HfONH [C2/m], temperature: 300
functional: ML-r2SCAN+rVV10
r2SCAN-BTE orientationally averaged lattice thermal conductivity at 300 K in the isotopically pure limit: 11.6 W/m·K

MnPaO4 [P-1], for T = 300 K
functional: ML-r2SCAN+U
phonon thermal conductivity of the isotopically pure crystal: 6.0 W/m·K

Ca2Y2O5 [Pmc21]
functional: ML-DFT (r2SCAN)
r2SCAN-BTE orientationally averaged lattice thermal conductivity at 300 K in the isotopically pure limit: 3.2 W/m·K

K2TaCuSi3S8 [P-4m2], temperature: 300
functional: ML-DFT (r2SCAN)
r2SCAN-BTE orientationally averaged lattice thermal conductivity at 300 K in the isotopically pure limit: 0.65 W/m·K

Mg9ZnNi2O12 [P2/c], at 300 K
functional: ML-r2SCAN+U
phonon thermal conductivity of the isotopically pure crystal: 20.6 W/m·K

La4O4BrCl3 [P4mm], for T = 300 K
functional: ML-DFT (r2SCAN)
phonon thermal conductivity of the isotopically pure crystal: 4.0 W/m·K

Cs2ThCuTe7 [Cc]
functional: ML-DFT (r2SCAN)
r2SCAN-BTE orientationally averaged lattice thermal conductivity at 300 K in the isotopically pure limit: 0.311 W/m·K

TlAl2SbS2 [Cmc21]
functional: ML-DFT (r2SCAN)
r2SCAN-BTE orientationally averaged lattice thermal conductivity at 300 K in the isotopically pure limit: 1.41 W/m·K

hexacelsian (BaAl2Si2O8) [P-3], for T = 300 K
functional: ML-DFT (r2SCAN)
phonon thermal conductivity of the isotopically pure crystal: 4.1 W/m·K

TeO3F2 [Ccce], for T = 300 K
functional: ML-r2SCAN+rVV10
phonon thermal conductivity of the isotopically pure crystal: 2.72 W/m·K

Rb14MgMn3Be7Se18 [Immm], temperature: 300
functional: ML-r2SCAN+rVV10
r2SCAN-BTE orientationally averaged lattice thermal conductivity at 300 K in the isotopically pure limit: 0.67 W/m·K

Na2Mg7Sn2Te12 [Cm], temperature: 300
functional: ML-r2SCAN+rVV10
r2SCAN-BTE orientationally averaged lattice thermal conductivity at 300 K in the isotopically pure limit: 0.94 W/m·K

Ti3VO6 [Cmc2_1], for T = 300 K
functional: ML-r2SCAN+U
phonon thermal conductivity of the isotopically pure crystal: 6.8 W/m·K

MgWMo2N6 [R3m], temperature: 300
functional: ML-DFT (r2SCAN)
r2SCAN-BTE orientationally averaged lattice thermal conductivity at 300 K in the isotopically pure limit: 95 W/m·K

Ra3GdNbPd2O9 [I4_1/amd], for T = 300 K
functional: ML-DFT (r2SCAN)
phonon thermal conductivity of the isotopically pure crystal: 2.75 W/m·K

K2Hg(TeO3)2 [P-1], at 300 K
functional: ML-DFT (r2SCAN)
phonon thermal conductivity of the isotopically pure crystal: 0.88 W/m·K